{"compound": "Ru2SiZr", "space_group": "Fm-3m, cubic", "method": "ML-r2SCAN", "static dielectric constant": 59}
{"compound": "CMnNS", "space_group": "P6_3mc, hexagonal", "method": "ML-r2SCAN", "static dielectric constant": 8}
{"compound": "calcium thioaluminate", "space_group": "Cccm, orthorhombic", "method": "ML-r2SCAN", "static dielectric constant": 10}
{"compound": "Cs3In2Br9", "space_group": "P-3m1", "method": "ML-r2SCAN and r2SCAN+rVV10", "static dielectric constant": 7}
{"compound": "Ca8CoO28Si8Zn3", "space_group": "P-4, tetragonal", "method": "ML-r2SCAN+U and HSE06", "static dielectric constant": 11}
{"compound": "CaCuIrO6Sr2", "space_group": "R-3c, rhombohedral", "method": "ML-PBEsol+U", "static dielectric constant": 18}
{"compound": "ordered SnTe0.75S0.25", "space_group": "Pmn2_1, orthorhombic", "method": "ML-r2SCAN and r2SCAN+rVV10", "static dielectric constant": 131}
{"compound": "Al6CaMg2O12", "space_group": "Pnma, orthorhombic", "method": "ML-r2SCAN", "static dielectric constant": 13}
{"compound": "BiSbSe3", "space_group": "P2_1/c, monoclinic", "method": "ML-r2SCAN+rVV10", "static dielectric constant": 36}
{"compound": "O4Pd3Sr", "space_group": "P-62c, hexagonal", "method": "ML-r2SCAN", "static dielectric constant": 14}
{"compound": "Na4PbSe6Sn2", "space_group": "C2, monoclinic", "method": "ML-r2SCAN+rVV10", "static dielectric constant": 22}
{"compound": "CsRbBa2As6", "space_group": "C2/m", "method": "ML-r2SCAN and r2SCAN+rVV10", "static dielectric constant": 12}